Estimates for ideal, clean interfaces

According to ML-predicted r²SCAN+rVV10, P63/mmc Mg(0001) on Pm-3m RbGeI3(110) (remark: this method failed a lab check: work of separation) has a work of interfacial separation of 0.4 J/m^2.

According to ML-predicted r²SCAN+rVV10, VIr3(100) [Pm-3m]/ZrTe(10-10) [P-6m2] has a work of interfacial separation of 2.57 J/m^2.

According to ML-predicted r²SCAN+rVV10, YF3(010) [Pnma]/CsF(100) [Fm-3m] has a work of interfacial separation of 0.25 J/m^2.

At the ML-predicted r²SCAN+rVV10 level, Ba2ZnBi2(110) [Ibam]/RbErS2(0001) [R-3m] shows a work of interfacial separation of 0.61 J/m^2.

At the ML-predicted r²SCAN+rVV10 level, Ta2Se(001) [P4/nmm]/Nb3Te4(10-10) [P63/m] shows a work of interfacial separation of 0.81 J/m^2.

According to ML-predicted r²SCAN+rVV10, WS2(0001) [P63/mmc]/InSe(0001) [P63/mmc] has a work of interfacial separation of 0.28 J/m^2.

According to ML-predicted r²SCAN+rVV10, TaRu(101) [P4/mmm]/C(110) [Fd-3m] (remark: this method failed a lab check: work of separation) has a work of interfacial separation of 5.15 J/m^2.

At the ML-predicted r²SCAN+rVV10 level, CoAl(110) in contact with SrMoO4(112) (remark: this method failed a lab check: a work of adhesion's change between two substrates) shows a work of separation (WoS) of 0.87 J/m^2.

At the ML-predicted r²SCAN+rVV10 level, KLaS2(10-11) [R-3m]/Ar(111) [Fm-3m] shows a work of interfacial separation of 0.1 J/m^2.

At the ML-predicted r²SCAN+rVV10 level, InTe(111) [Fm-3m]/NiF2(110) [P42/mnm] (remark: this method failed a lab check: work of separation) shows a work of interfacial separation of 0.45 J/m^2.

At the ML-predicted r²SCAN+rVV10 level, LiPb(10-11) [R-3m]/Bi2O3(010) [P21/c] (remark: this method failed a lab check: work of separation) shows a work of interfacial separation of 0.91 J/m^2.

According to ML-predicted r²SCAN+rVV10, NbGe2(10-11) [P6222]/ZrTe5(010) [Cmcm] has a work of interfacial separation of 0.9 J/m^2.